# Surrogate-model predictions for known or invented materials

ML-r²SCAN+rVV10 run on CsAgPuS3 [Cmcm], (130) surface finished: ionization energy = 4.53 eV
ML-r2SCAN meta-GGA run on rhombohedral Ge24N31H [R3m, rhombohedral] finished: optical dielectric constant = 5.61
ML-r2SCAN meta-GGA run on trigonal TiSnBO3N(20-21) surface [P3, trigonal] finished: ionization energy = 5.49 eV
ML-HSE06 hybrid DFT run on cubic TiMnCoSn intermetallic [F-43m, cubic] finished: estimated bandgap = 0.00 eV
ML-r²SCAN with HSE06's shift run on amorphous B54Ge33Si13 oxide (remark: a learned potential made the glass; this method failed a lab check) finished: estimated Tauc-plot optical bandgap = 6.11 eV
ML-r²SCAN+rVV10 run on B-terminated VB2 (0001)/TiN (001) interface (remark: this method failed a lab check) finished: separation work = 2.42 J/m^2
ML-r2SCAN meta-GGA run on tetragonal Ce2Sc3Fe2S2O4(110) surface [I4mm, tetragonal] finished: work function Φ = 2.73 eV
ML-r²SCAN with HSE06's shift run on non-crystalline Si0.83Hf0.17O1.854N0.098 (remark: a learned potential made the glass; this method failed a lab check) finished: estimated Tauc-plot optical bandgap = 5.86 eV
ML-r²SCAN+rVV10 with HSE06 band edges run on 1L MoS2/VS2 interface (remark: this method failed a lab check) finished: Φ_Bn = 1.34 eV
ML-r²SCAN with HSE06 band edges run on YGa2 in contact with SiGe (100) (remark: this method failed a lab check) finished: Φ_Bn = 0.38 eV
ML-r²SCAN+rVV10 run on Na3LiNp2S6 [C2/m] finished: heat of formation = -1.73 eV atom⁻¹
ML-r²SCAN+rVV10 with HSE06 band edges run on Pt(001) on ZnWO4(010) (wolframite structure) finished: Φ_Bn = 1.19 eV